Surrogate-model predictions for possibly hypothetical materials (not simulated directly):

Within ML-DFT-r2SCAN, Si10Os9Pt6W5 (space group P4/nmm) is found to have a ΔHf of -0.40 eV per atom.
Within ML-DFT-HSE06, YGaO3 (space group P3) is found to have a high-frequency dielectric constant ε∞ of 3.73.
Within ML-DFT-r2SCAN, Cu2Bi8PdRh (space group Cm) is found to have a bulk modulus K of 61 GPa.
Within ML-DFT-r2SCAN, LaPt2 on InP(001) is found to have an interface energy E_int of -0.01 J/m^2.
Within ML-r2SCAN with HSE06 band edges, RhPb2 on top of AlSb (110) (remark: this method failed a lab check) is found to have a φBn of 0.98 eV.
The (1 0 0) surface plane of KBaInWO6 (space group F-43m) (from the bulk band edges) was studied in ML-DFT-r2SCAN, where its VBM depth below vacuum equals 4.85 eV.
Within ML-DFT-r2SCAN, ZnSc10O16 (space group P1) is found to have an ε_elec from r2SCAN of 4.28.
Within ML-DD-RSH-CAM, Fe_Sc in Sc2(CN2)3 (space group R-3c) (remark: further charges may be stable) is found to have a trap level Et − Ev (+/0) of 0.62 eV.
Within ML-r2SCAN with HSE06 band edges, Al_Mg in Mg2Ti3O8 (space group P63mc) (in the growth that favours it most) (remark: further charges may be stable) is found to have a formation energy with the Fermi level at midgap of -1.68 eV.
Within ML-DFT-r2SCAN, the (1 0 2) surface plane of C11H12O3 (space group P21) is found to have a VBM depth below vacuum of 5.57 eV.
La2Zn3Pd3PtAu (space group C2/m) was studied in ML-DFT-r2SCAN, where its ΔHf equals -0.75 eV per atom.
Pd3Pb on top of Si (111) was studied in ML-r2SCAN with HSE06 band edges (remark: this method failed a lab check), where its φBn equals 0.62 eV.
Vac_V^{×} in Ti3V3NiSe3S6 (space group Cm) (V-rich) was studied in ML-DFT-r2SCAN, where its formation energy equals 2.25 eV.
Ru(0001) on LaScO3(001) (orthorhombic perovskite structure) was studied in ML-r2SCAN+rVV10 with HSE06 band edges, where its φBn equals 2.38 eV.
Within ML-DFT-r2SCAN, CaZn11Fe12Pt3Au3 (space group P21/m) is found to have a plasma frequency of 3.79 eV.
LiCa2PuO6 (space group P21/c) was studied in ML-DFT-r2SCAN, where its mh equals 4.6 m_e.